# Estimates from a network trained on simulations for real and hypothetical materials (not calculations)

Task: estimate the ML-r2SCAN result for the Lu/Si(110) interface, with interfacial P.
Answer: interfacial energy per unit area (γ_int) -1.90 J/m²

Q: What does ML-r2SCAN give for the TiSi2/AlAs(110) interface?
A: The interfacial energy per unit area (γ_int) is 1.39 J/m².